Estimates for ideal, clean interfaces

compound, theory, remark, result
CrSi2-type niobium digermanide (10-11)/cubic magnesium sulfide (100) junction, estimated r²SCAN+rVV10, this method failed a lab check: work of separation, interface separation energy 0.62 J m-2
tetragonal NbPd3(101)/CsCl-type YAg(111) junction, estimated r²SCAN+rVV10, -, interface separation energy 3.37 J m-2
cubic SrHg(100)/cubic iron(110) junction, estimated r²SCAN+rVV10, -, interface separation energy 2.19 J m-2
hexagonal molybdenum monocarbide (10-11)/hexagonal hafnium diboride (10-11) junction, estimated r²SCAN+rVV10, -, interface separation energy 3.68 J m-2
quartz-type aluminum arsenate (0001)/cubic strontium chloride (111) junction, estimated r²SCAN+rVV10, -, interface separation energy 0.99 J m-2
Be(0001) on La-ended La2SiO5(010) (X1 oxyorthosilicate structure), estimated r²SCAN+rVV10, this method failed a lab check: a work of adhesion's change between two substrates, work of interfacial separation per unit area 0.89 J m-2
V-terminated 211 MAX-structured vanadium aluminum carbide (0001)/Pt3Sn(111) interface, estimated r²SCAN+rVV10, "this method has passed no lab check, and failed one on pairs that react", work of interfacial separation per unit area 4.92 J m-2
monoclinic niobium triselenide (10-1)/monoclinic yttrium disilicate (010) junction, estimated r²SCAN+rVV10, this method failed a lab check: work of separation, interface separation energy 0.44 J m-2
orthorhombic chromium monoboride (111)/orthorhombic yttrium monosilicide (010) junction, estimated r²SCAN+rVV10, -, interface separation energy 2.5 J m-2
α-W(110)/ε-GaSe(0001) junction, estimated r²SCAN+rVV10, this method failed a lab check: work of separation, interface separation energy 0.98 J m-2
hexagonal AuSn(0001)/rhombohedral RbSmO2(10-14) junction, estimated r²SCAN+rVV10, this method failed a lab check: work of separation, interface separation energy 0.99 J m-2
fcc copper(111)/rhombohedral silver indium oxide (01-12) junction, estimated r²SCAN+rVV10, this method failed a lab check: work of separation, interface separation energy 1.51 J m-2
ReO3-type scandium fluoride (110)/orthorhombic lanthanum ferrite (100) junction, estimated r²SCAN+rVV10, -, interface separation energy 2.19 J m-2
CrB-type tantalum monoboride (010)/hexagonal dysprosium(10-10) junction, estimated r²SCAN+rVV10, -, interface separation energy 3.74 J m-2
P63mc CdS(10-10) on P-31m InSiTe3(0001), estimated r²SCAN+rVV10, -, interface separation energy 0.36 J m-2
P4/mmm MnIr(112) on Pna21 ZnGeN2(010), estimated r²SCAN+rVV10, this method failed a lab check: work of separation, interface separation energy 2.58 J m-2
Fm-3m PtSn2(110) on Fm-3m Pb(111), estimated r²SCAN+rVV10, -, interface separation energy 1.12 J m-2
hexagonal technetium(10-10)/orthorhombic dimolybdenum carbide (101) junction, estimated r²SCAN+rVV10, -, interface separation energy 4.75 J m-2
cubic TaIr3(110)/cubic ZrRu(100) junction, estimated r²SCAN+rVV10, -, interface separation energy 5.36 J m-2
orthorhombic FeAl6(100)/body-centered cubic molybdenum(110) junction, estimated r²SCAN+rVV10, -, interface separation energy 4.05 J m-2
scheelite-structured calcium tungstate (112)/tungsten(110) interface, estimated r²SCAN+rVV10, this method failed a lab check: a work of adhesion's change between two substrates, work of interfacial separation per unit area 1.21 J m-2
cubic lead selenide (110)/rhombohedral double perovskite Ba2BiSbO6(10-14) junction, estimated r²SCAN+rVV10, -, interface separation energy 0.59 J m-2
P63/mmc C(0001) on P212121 GeF2(011), estimated r²SCAN+rVV10, this method failed a lab check: work of separation, interface separation energy 0.21 J m-2
orthorhombic dinickel silicide (100)/hexagonal beryllium(10-11) junction, estimated r²SCAN+rVV10, -, interface separation energy 3.81 J m-2